{"formula": "nickel iridium arsenide Ni3IrAs4", "sg": "#6", "xc": "ML-r2SCAN, from the Fermi surface", "average unscreened plasma frequency [eV]": 3.71}
{"formula": "YTa6B3C4", "sg": "#156", "xc": "ML-r2SCAN, from the Fermi surface", "average unscreened plasma frequency [eV]": 3.43}